Please note that all values here are machine-learned estimates of the indicated method's results, not actual calculations or measurements. Some random noise has been added.

The ML-HSE06 functional places the pair binding energy (neutral charge states, negative if unbound) for a pair of adjacent defects in fluorite CeO2 comprising the N_O substitutional defect and Mo substituting for Ce at 1.23 eV.
The binding energy (separated minus paired, all defects neutral) that ML-HSE06 assigns to a pair of adjacent defects in bulk hexagonal BN comprising the Br_N substitutional defect and the H interstitial is about 2.6 eV.
In the case of a pair of adjacent defects in rutile TiO2 comprising Mo at an interstitial site and the Li_i defect, the defect binding energy (pair and separate parts all uncharged, positive means bound) from ML-HSE06 is 0.25 eV.
The ML-HSE06 binding energy (cost of moving the two defects far apart, all species neutral) for one Bi atom in place of a host As atom and interstitial Mn in adjacent positions in the AlAs (F-43m) lattice is 0.02 eV.
Within the ML-HSE06 approximation, the neutral-state binding energy for a defect pair in monolayer MoS2 with one Be atom in place of a host Mo atom next to the Ni adatom takes the value 2.98 eV.
As for rutile SnO2 with interstitial Li sitting right next to H at an interstitial site (remark: all defects neutral), the pair binding energy with ML-HSE06 comes out at 0.65 eV.
This section concerns the W interstitial and a single Cr interstitial in adjacent positions in the zinc-blende AlAs lattice, whose neutral-state binding energy in ML-HSE06 is 1.3 eV.
The neutral complex binding energy that ML-HSE06 assigns to a defect pair in monolayer MoS2 with a single H adatom next to Al on the Mo sublattice is about 1.8 eV.
The ML-HSE06 functional places the pair binding energy (neutral charge states, negative if unbound) for a pair of adjacent defects in bixbyite In2O3 comprising C on the O sublattice and an interstitial Ta atom at 4.0 eV.
For the F interstitial next to Ta substituting for Si in 3C-SiC, the pair binding energy (neutral charge states, negative if unbound) at the ML-HSE06 level of theory is 2.8 eV.
The value we adopt for the ML-HSE06 pair binding energy (neutral charge states, negative if unbound) of the defect formed when a vacant O site captures a single Sc interstitial in hexagonal La2O3 is 1.8 eV.
